These calculated values have been blurred a little, so none is exact

Formula & Symmetry & System & Functional & Remark & Result \\
\hline
rutile GeO2 & P42/mnm & Pt_{i} migration, +2 charge state & approximate DFT (r2SCAN) & - & migration energy along [0 0 1] 1.29 eV \\
corundum (Al2O3) & - & carbon–yttrium complex (CAl–YAl) & approximate hybrid DFT (HSE06) & C_Al–Y_Al(-3) can rearrange into a lower defect; C_Al–Y_Al(-3) is lower with its parts further apart; C_Al–Y_Al(-3) has rearranged away from the named sites; C_Al–Y_Al(-4) has rearranged away from the named sites; the host may rearrange around C_Al–Y_Al(-4) & trap level Et − Ev (4−/3−) 6.24 eV \\
4H-CSi & - & boron–oxygen complex (BC–OC) & approximate hybrid DFT (HSE06) & - & pairing energy for B_{C}^- + O_{C}^0 → (B_{C}–O_{C})^- (isolated defects minus complex) 0.28 eV \\
Cu2O & Pn-3m & K migration by the interstitial mechanism, cuprite, charge +1 & approximate DFT (r2SCAN) & - & Em (3D) 0.21 eV \\
diamond cubic Si & Fd-3m & Zn on Si's site next to interstitial F & approximate hybrid DFT (HSE06) & - & pairing energy for Zn_{Si}^2- + F_{i}^+ → (Zn_{Si}–F_{i})^- (isolated defects minus complex) 1.47 eV \\
monoclinic HfO2 & P21/c & calcium–silicon complex (CaHf–SiHf) & approximate hybrid DFT (HSE06) & the host may rearrange around Ca_Hf–Si_Hf(0) & trap level Et − Ev (2−/0) 1.02 eV \\
InP & - & sulfur–vacancy complex (SP–VIn) & approximate hybrid DFT (HSE06) & S_P–v_In can rearrange into a lower defect; v_In can rearrange into a lower defect & pairing energy for EF at midgap (isolated defects minus complex) 1.12 eV \\
rutile O2Sn & P42/mnm & aluminum–fluorine complex (AlSn–FO) & approximate hybrid DFT (HSE06) & - & pairing energy for EF at the VBM (isolated defects minus complex) 0.21 eV \\
bixbyite In2O3 & - & nitrogen–tin complex (NO–SnIn) & approximate hybrid DFT (HSE06) & the host may rearrange around N_O–Sn_In(+3) & pairing energy for N_{O}^2+ + Sn_{In}^+ → (N_{O}–Sn_{In})^3+ (isolated defects minus complex) -0.44 eV \\
GaInO4Zn & P2/m & aluminum–lithium complex (AlZn–LiZn), ordered alloy & approximate hybrid DFT (HSE06) & - & donor ionization energy (0/+) 2.84 eV \\
beta-N4Si3 & P63/m & boron–germanium complex (BSi–GeSi) & approximate hybrid DFT (HSE06) & - & pairing energy for B_{Si}^0 + Ge_{Si}^0 → (B_{Si}–Ge_{Si})^0 (isolated defects minus complex) 0.31 eV \\
AlN & - & germanium–yttrium complex (GeAl–YAl) & approximate hybrid DFT (HSE06) & the host may rearrange around Ge_Al–Y_Al(-1) & pairing energy for Ge_{Al}^- + Y_{Al}^0 → (Ge_{Al}–Y_{Al})^- (isolated defects minus complex) 0.45 eV \\
TiO2 & I41/amd & Sb migration by the interstitial mechanism, anatase, charge +5 & approximate DFT (r2SCAN) & In r2SCAN a form with the displaced host atom further from the guest, or the host further rearranged, lies up to 0.4 eV below the lowest compact form & Em (3D) 2.03 eV \\
AsGa & - & Ru_{i} migration, neutral, unpaired electrons: 2 & approximate hybrid DFT (HSE06) & The search reached its limit of time before it had tried every likely hop, so a lower path is likelier than usual & Em (3D) 0.51 eV \\
GaN & - & aluminum–fluorine complex (AlGa–FN) & approximate hybrid DFT (HSE06) & - & pairing energy for Al_{Ga}^0 + F_{N}^0 → (Al_{Ga}–F_{N})^0 (isolated defects minus complex) 0.23 eV \\